Estimated by a model fitted to DFT

TaMoN(001) on potassium tetrafluoroaluminate (001) / ML-estimated r2SCAN+rVV10 (remark: this method failed a lab check: work of separation) / ideal work of separation (W_sep) 0.21 J m-2
rock salt-structured scandium nitride (001)/lead(001) interface / ML-estimated r2SCAN+rVV10 (remark: this method failed its lab check) / separation work 0.57 J m-2
Nb3Si2(111) on TiRe(111) / ML-estimated r2SCAN+rVV10 / ideal work of separation (W_sep) 4.88 J m-2
Fm-3m Au(100) on C2/m TaSb2(20-1) / ML-estimated r2SCAN+rVV10 / ideal work of separation (W_sep) 1.73 J m-2
Pnma NiGe(001) on Pm-3m ZrRu(110) / ML-estimated r2SCAN+rVV10 / ideal work of separation (W_sep) 3.51 J m-2
FeAl3Si2(001) on gallium antimonide (100) / ML-estimated r2SCAN+rVV10 (remark: this method failed a lab check: work of separation) / ideal work of separation (W_sep) 2.12 J m-2
tantalum dioxide (110) on monoclinic molybdenum dioxide (010) / ML-estimated r2SCAN+rVV10 / ideal work of separation (W_sep) 1.5 J m-2
Cmcm ZrSi2(010) on P63/mmc Ta2GaC(0001) / ML-estimated r2SCAN+rVV10 / ideal work of separation (W_sep) 5.27 J m-2
Fm-3m ScSb(100) on I-42m Cu2CdGeTe4(110) / ML-estimated r2SCAN+rVV10 (remark: this method failed a lab check: work of separation) / ideal work of separation (W_sep) 0.66 J m-2
chromium(100) on ScNi2(111) / ML-estimated r2SCAN+rVV10 / ideal work of separation (W_sep) 3.83 J m-2
phosphorus(010) on lithium telluride (110) / ML-estimated r2SCAN+rVV10 / ideal work of separation (W_sep) 0.33 J m-2
PdHg(111) on tin monoxide (001) / ML-estimated r2SCAN+rVV10 (remark: this method failed a lab check: work of separation) / ideal work of separation (W_sep) 1.29 J m-2
Cu3Au(111) on titanium aluminum carbide 312 (0001) / ML-estimated r2SCAN+rVV10 / ideal work of separation (W_sep) 4.04 J m-2
Ti3AlC(100) on tetragonal germanium dioxide (100) / ML-estimated r2SCAN+rVV10 (remark: this method failed a lab check: work of separation) / ideal work of separation (W_sep) 3.86 J m-2
copper(II) sulfide (0001) on MgAl2C2(10-11) / ML-estimated r2SCAN+rVV10 (remark: this method failed a lab check: work of separation) / ideal work of separation (W_sep) 1.52 J m-2
chrome carbide (001) on strontium molybdate (001) / ML-estimated r2SCAN+rVV10 (remark: this method failed a lab check: work of separation) / ideal work of separation (W_sep) 2 J m-2
NaScO2(0001) on scandium nitride (100) / ML-estimated r2SCAN+rVV10 / ideal work of separation (W_sep) 0.54 J m-2
MnPd(001) on Ta4AlC3(0001) / ML-estimated r2SCAN+rVV10 / ideal work of separation (W_sep) 4.59 J m-2
I4/mmm TiAl3(101) on Cmcm ZrGe2(010) / ML-estimated r2SCAN+rVV10 / ideal work of separation (W_sep) 3.01 J m-2
iron(100) on Ba2ZrO4(001) / ML-estimated r2SCAN+rVV10 (remark: this method failed a lab check: work of separation) / ideal work of separation (W_sep) 0.66 J m-2
silver sulfate (001) on CaSnF6(01-12) / ML-estimated r2SCAN+rVV10 / ideal work of separation (W_sep) 0.68 J m-2
zirconia(100) (polar orthorhombic hafnia type)/molybdenum(110) interface / ML-estimated r2SCAN+rVV10 (remark: this method failed a lab check: a work of adhesion's change between two substrates) / separation work 2.24 J m-2
Sr2Ru3O10(10-1) on barium oxide (100) / ML-estimated r2SCAN+rVV10 (remark: this method failed a lab check: work of separation) / ideal work of separation (W_sep) 0.94 J m-2
dimolybdenum carbide (010) on tantalum(V) nitride (001) / ML-estimated r2SCAN+rVV10 (remark: this method failed a lab check: work of separation) / ideal work of separation (W_sep) 3.21 J m-2
Ti6Ge5(010) on zirconium disilicide (010) / ML-estimated r2SCAN+rVV10 / ideal work of separation (W_sep) 3.1 J m-2
cobalt distannide (110) on potassium chloride (100) / ML-estimated r2SCAN+rVV10 (remark: this method failed a lab check: work of separation) / ideal work of separation (W_sep) 0.35 J m-2
R-3m PdCoO2(0001) on Pnma TiB(101) / ML-estimated r2SCAN+rVV10 / ideal work of separation (W_sep) 5.92 J m-2
FeAl3Si2(001) on BaNb4O6(001) / ML-estimated r2SCAN+rVV10 / ideal work of separation (W_sep) 2.17 J m-2
cobalt monogermanide (100) on dinickel silicide (100) / ML-estimated r2SCAN+rVV10 / ideal work of separation (W_sep) 3.41 J m-2
chromium(100) on SrSn(111) / ML-estimated r2SCAN+rVV10 / ideal work of separation (W_sep) 1.59 J m-2
Ba3P4(010) on zinc chloride (100) / ML-estimated r2SCAN+rVV10 / ideal work of separation (W_sep) 1.22 J m-2
aluminum(111) on indium bismuthide (001) / ML-estimated r2SCAN+rVV10 / ideal work of separation (W_sep) 0.7 J m-2